ML-r2SCAN gives an amorphous SiO2/HfO2 stack with an oxide layer whose cations are 50% promethium and 50% carbon at a combined areal density of 3.6×10¹⁴ cm⁻² (remark: a learned potential made the glass; this method failed a lab check; the HfO2 is largely crystalline) a shift in threshold voltage of -0.498 V.

ML-r2SCAN predicts that amorphous SiO2/HfO2 with a mixed-oxide dipole layer (75% Ga, 25% Ca) (remark: a learned potential made the glass; this method failed a lab check; the HfO2 is largely crystalline) has a shift in threshold voltage of -0.215 V.

ML-r2SCAN predicts that amorphous SiO2/HfO2 with a mixed-oxide dipole layer (75% Al, 25% Tc) (remark: a learned potential made the glass; this method failed a lab check; the HfO2 is largely crystalline) has a shift in threshold voltage of 0.041 V.

ML-r2SCAN gives amorphous SiO2/HfO2 with an oxide layer of Ho, at 3.6×10¹⁴ cations/cm² (remark: a learned potential made the glass; this method failed a lab check; the HfO2 is largely crystalline) a shift in threshold voltage of -0.340 V.

ML-r2SCAN predicts that amorphous SiO2/HfO2 with an oxide layer of 75% Be and 25% B (remark: a learned potential made the glass; this method failed a lab check; the HfO2 is largely crystalline) has a shift in threshold voltage of 0.077 V.

ML-r2SCAN gives amorphous SiO2/HfO2 with an oxide layer of 75% Lu and 25% Ta (remark: a learned potential made the glass; this method failed a lab check; the HfO2 is largely crystalline) a shift in threshold voltage of -0.140 V.

ML-r2SCAN gives amorphous SiO2/HfO2 with a mixed-oxide dipole layer (50% Lu, 50% W) (remark: a learned potential made the glass; this method failed a lab check; the HfO2 is largely crystalline) a shift in threshold voltage of -0.099 V.

ML-r2SCAN gives amorphous SiO2/HfO2 with a mixed-oxide dipole layer (75% Ta, 25% Al) (remark: a learned potential made the glass; this method failed a lab check; the HfO2 is largely crystalline) a shift in threshold voltage of -0.032 V.

ML-r2SCAN gives an amorphous SiO2/HfO2 stack with an oxide layer whose cations are 50% tungsten and 50% zirconium at a combined areal density of 10.9×10¹⁴ cm⁻² (remark: a learned potential made the glass; this method failed a lab check; the HfO2 is largely crystalline) a shift in threshold voltage of -0.150 V.

ML-r2SCAN gives amorphous SiO2/HfO2 with a mixed-oxide dipole layer (75% Nb, 25% Ge) (remark: a learned potential made the glass; this method failed a lab check; the HfO2 is largely crystalline) a shift in threshold voltage of -0.188 V.

ML-r2SCAN gives amorphous SiO2/HfO2 with an oxide layer of Y (remark: a learned potential made the glass; this method failed a lab check; the HfO2 is largely crystalline) a shift in threshold voltage of -0.389 V.

ML-r2SCAN predicts that amorphous SiO2/HfO2 with a mixed-oxide dipole layer (75% Lu, 25% Al) (remark: a learned potential made the glass; this method failed a lab check; the HfO2 is largely crystalline) has a shift in threshold voltage of -0.175 V.

ML-r2SCAN predicts that amorphous SiO2/HfO2 with a mixed-oxide dipole layer (75% Na, 25% Ga) (remark: a learned potential made the glass; this method failed a lab check; the HfO2 is largely crystalline) has a shift in threshold voltage of -1.212 V.

ML-r2SCAN predicts that the a-SiO2/titanium oxide/a-HfO2 heterostructure (remark: a learned potential made the glass; this method failed a lab check; the HfO2 is largely crystalline) has a shift in threshold voltage of -0.090 V.

ML-r2SCAN predicts that amorphous SiO2/HfO2 with a mixed-oxide dipole layer (75% Sc, 25% B) (remark: a learned potential made the glass; this method failed a lab check; the HfO2 is largely crystalline) has a shift in threshold voltage of -0.127 V.

ML-r2SCAN predicts that amorphous SiO2/HfO2 with a mixed-oxide dipole layer (75% Ra, 25% Ga) (remark: a learned potential made the glass; this method failed a lab check; the HfO2 is largely crystalline) has a shift in threshold voltage of -0.905 V.